Learned estimates of DFT results for possibly hypothetical materials (not first-principles results):

ML-r2SCAN with hybrid band edges predicts that a gallium nitride channel with a La0.9Sc0.1O1.5 dielectric (remark: a learned potential made the glass; this method failed a lab check) has a conduction band offset (barrier for electrons) of 1.72 eV.

ML-HSE06 with spin–orbit coupling gives a Zn0.5Cd0.5S0.8125Te0.1875/Si0.21875Ge0.65625Sn0.125 heterostructure, coherently strained to (110)-oriented Fe (remark: this method failed a lab check) a conduction band step from Zn0.5Cd0.5S0.8125Te0.1875 to Si0.21875Ge0.65625Sn0.125 of 0.10 eV.

ML-r2SCAN gives the interface between iridium oxide and diamond(110) an interfacial energy γ of 3.18 J/m².

ML-r2SCAN+D3 gives germanium-arsenic-selenium glass (57 at.% Ge, 12 at.% As and 31 at.% Se) (remark: a learned potential made the glass) an estimated band gap (tail states excluded) of 1.26 eV.

ML-r2SCAN with HSE06 band edges gives the interface between TaRu and silicon(110), with Ir segregation (remark: this method failed a lab check) a φBn of 0.64 eV.

ML-r2SCAN gives a neutral Ru vacancy defect in Ta2AgOs2Ru2Au (space group I4mm) (under ruthenium-rich conditions) a ΔEf of 1.87 eV.

ML-r2SCAN+rVV10 gives PbZn31S32 (space group P-43m) an elastic shear modulus of 31.5 GPa.

ML-r2SCAN+rVV10 gives the (31-1) face of In2Te2Se (space group Cc) a γ_surf of 0.47 J/m².

ML-r2SCAN+rVV10 with HSE06 band edges predicts that the aluminum(111)–single-layer bismuth oxybromide interface (remark: this method failed a lab check) has a φBn of -0.36 eV.

ML-r2SCAN gives BaSr5V2O8(AsO4)2 (space group P-1) an elastic shear modulus of 33.4 GPa.

ML-RPBE gives the (20-1) face of Y2MnTe4 (space group C2/m) a ΔE_H (RPBE) of 0.98 eV.

ML-r2SCAN+rVV10, without spin-orbit coupling, averaged at 300 K, over all directions predicts that Cd4ZnS5 (space group R3m) has an average hole effective mass of 1.08 m_0.

ML-r2SCAN predicts that copper-boron-phosphorus glass (58 at.% Cu, 8 at.% B and 34 at.% P) (remark: a learned potential made the glass) has a formation energy per atom of 0.11 eV atom⁻¹.

ML-r2SCAN with HSE06's shift gives Al32.8Hf6.7O56.3N4.2 glass (remark: a learned potential made the glass; this method failed a lab check) an estimated Tauc-plot optical bandgap of 5.32 eV.

ML-r2SCAN predicts that the (100) face of FrH2AsO4 (space group Fdd2) has an ionization potential of 6.78 eV.

ML-r2SCAN with HSE06 band edges gives a Cr-for-Ti substitution in In2Ti2O7 (space group C2/m) (remark: further charges may be stable) a (0/+1) defect level above the top of the valence band of 2.52 eV.

ML-r2SCAN+rVV10 with HSE06 band edges predicts that the lanthanum bismuthide (100)/rubidium trisulfide (010) contact (remark: this method failed a lab check) has a φBn of 0.53 eV.

ML-r2SCAN predicts that Cs7(CN)Br6 (space group P42/m) has an elastic shear modulus of 6.7 GPa.

ML-r2SCAN with HSE06 band edges predicts that a Zr-for-Sr substitution in BaSrZn2O2Se2 (space group P3m1) (remark: further charges may be stable) has a (0/+1) defect level above the top of the valence band of 3.02 eV.

ML-r2SCAN gives a pair of Co_O and O_Co antisite defects in OCo3 (space group Fm-3m) (charge: 0) a formation energy of a pair of neighbouring anti-site defects of 4.39 eV.

ML-r2SCAN gives a neutral V vacancy in VCo3 (space group Pm-3m) (V-rich) a ΔEf of 2.84 eV.

ML-r2SCAN+rVV10 gives gallium-silicon-tellurium glass (22 at.% Ga, 35 at.% Si and 43 at.% Te) (remark: a learned potential made the glass) a formation energy per atom of -0.04 eV atom⁻¹.

ML-r2SCAN predicts that In3SbO3 (space group P6mm) has an electron band mass of 0.161 m_0.

ML-r2SCAN+U predicts that the (01-12) face of FeGaO3 (space group R-3c) (from the bulk band edges) has an ionization potential of 6.62 eV.